Estimates, from a fitted model

Table. ML-estimated Debye temperature Θ_D [K].
As2 K1 Ru2 | 230
B5 Eu2 Ni3 | 420
Bi3RuS7 | 210
Cs1 Fe2 P2 | 330
Al1 C1 Hf3 N1 | 430
In1 Li1 Os1 S4 | 250
Ca2 Se1 | 290
Ce1 Ga2 Rh3 | 370
Al1 Ni6 Y6 | 270
La2.7Eu0.3ZnGaS7 | 280
Al2 O18 Si6 Zn3 | 620
Ge4 La1 Ni9 | 340
Cu0.94Rh0.06FePt6 | 270
B4 Mo1 Sm1 | 720
Ba5 Se7 Tl1 | 180
Ni4Sn6.13Au5.87 [Im-3] | 200
Pb1.75Sb0.25Pd [I4/mcm] | 160
In2 Pd9 Sm1 | 270
LiIn4Ir | 220
Cs2HfS3 | 160
Rh0.1Pd2.652Au0.38Sn0.868 [Pm-3m] | 250
S0.04B0.96 | 1200
Eu5 Li6 Sb9 | 200
Rh0.9Ru0.1 | 460
Fe2 Gd1 Hf4 | 230
Ni4Bi4.54Si7.46 | 270
Ba1 Fe2 Si2 | 350
NaNiAs | 260
GdSbS | 260
Mn1 Rh1 Si3 | 490
NbReGe | 320
Mg1 Mn6 Si6 | 650